All results below come from a machine-learned surrogate that estimates what the named method would give; none is a calculation or measurement. Some random noise has been added.

Density functional theory with ML-HSE06 puts the neutral-state binding energy for a defect pair in rhombohedral LaAlO3 with interstitial Ti next to the Br_O substitutional defect at -0.14 eV.
If you need the pair binding strength (energy by which the neutral pair lies below its separate neutral constituents) for ZnS (F-43m) with the Bi_Zn substitutional defect sitting right next to the Ti-on-Zn substitution, ML-HSE06 gives 1.41 eV.
The value we adopt for the ML-HSE06 association energy (energy released on pairing, with all species neutral) of interstitial Ni paired with an extra Au atom between lattice sites at nearest-neighbour distance in rutile GeO2 is 2.0 eV.
Property: binding energy; system: Br at a site normally held by O and a single B atom replacing Al in adjacent positions in the α-Al2O3 lattice (remark: all defects neutral); ML-HSE06 value: 1.9 eV.
Going by ML-HSE06, the pairwise binding energy for a vacancy left by a missing Ti atom in the first coordination shell of Co on the Ti sublattice in anatase TiO2 (remark: all defects neutral) should be about -0.4 eV.
For reference, the ML-HSE06 binding energy (neutral pair relative to its separate neutral parts, positive if bound) for the 1NN complex of Br at a site normally held by Sb with an interstitial Cu atom in zinc-blende GaSb is about 0.2 eV.
Entry for one C atom in place of a host P atom in the first coordination shell of the B_i defect in GaP (remark: all defects neutral): ML-HSE06 pairwise binding energy = 3.4 eV.
